ML-HSE06 hybrid DFT predicts that lanthanum at the cesium position in Cs3KHf2O6 (cesium potassium hafnium oxide) (P-1) (remark: further charges may be stable) has a donor level (0/1+) above Ev of 4.8 eV. ML-HSE06 hybrid DFT gives I on S's site in Cu2ZnSiS4 (P-421m) (remark: further charges may be stable) a donor level (0/1+) above Ev of 2.0 eV. ML-r2SCAN with HSE06 band edges gives Bi on O's site in Ca2PtSnO6 (P21/c) (remark: further charges may be stable) a donor level (0/1+) above Ev of 1.4 eV. ML-HSE06 hybrid DFT gives nitrogen at the oxygen position in La2O6S (C2/c) (remark: further charges may be stable) a donor level (0/1+) above Ev of 1.2 eV. ML-HSE06 hybrid DFT gives niobium at the zirconium position in ZrK2Rb2Po4 (Pbcn) (remark: further charges may be stable) a donor level (0/1+) above Ev of 1.0 eV. ML-r2SCAN+rVV10 with HSE06 band edges gives germanium at the gallium position in GaAlSb2 (gallium aluminum antimonide) (P-4m2) (remark: further charges may be stable) a donor level (0/1+) above Ev of 1.0 eV. ML-DD-RSH-CAM predicts that an antimony-on-gallium antisite defect in Ga2SbP (I-42d) (remark: further charges may be stable) has a donor level (0/1+) above Ev of 1.0 eV. ML-r2SCAN+rVV10 with HSE06 band edges predicts that dysprosium at the barium position in BaTe (barium telluride) (Fm-3m) (remark: further charges may be stable; 4f levels left out) has a donor level (0/1+) above Ev of 2.3 eV. ML-r2SCAN+rVV10 with HSE06 band edges predicts that titanium at the hafnium position in HfS2 (hafnium sulfide) (P6_3/mmc) (remark: further charges may be stable) has a donor level (0/1+) above Ev of 0.0 eV. ML-r2SCAN with HSE06 band edges predicts that an oxygen-site vacancy in Nd3YO6 (neodymium yttrium oxide) (Ia-3) (remark: further charges may be stable; 4f levels left out) has a donor level (0/1+) above Ev of 4.0 eV. ML-DD-RSH-CAM gives As on Ge's site in Ca3Ge2As4 (P21/c) (remark: further charges may be stable) a donor level (0/1+) above Ev of 1.0 eV. ML-HSE06 hybrid DFT predicts that a tantalum-on-sodium antisite defect in TaNaSeS (P6_3mc) (remark: further charges may be stable) has a donor level (0/1+) above Ev of 0.8 eV. ML-r2SCAN with HSE06 band edges predicts that tellurium at the antimony position in half-Heusler PtTmSb (remark: further charges may be stable; 4f levels left out) has a donor level (0/1+) above Ev of 0.6 eV. ML-HSE06 hybrid DFT predicts that a tellurium-site vacancy in Rh2CdAs4Te6 (Pbca) (remark: further charges may be stable) has a donor level (0/1+) above Ev of 0.4 eV. ML-HSE06 hybrid DFT predicts that Si on Ga's site in GaNbO4 (P2/c) (remark: further charges may be stable) has a donor level (0/1+) above Ev of 4.1 eV. ML-HSE06 hybrid DFT predicts that a selenium-on-arsenic antisite defect in As2SeS2 (P2_1/c) (remark: further charges may be stable) has a donor level (0/1+) above Ev of 1.1 eV.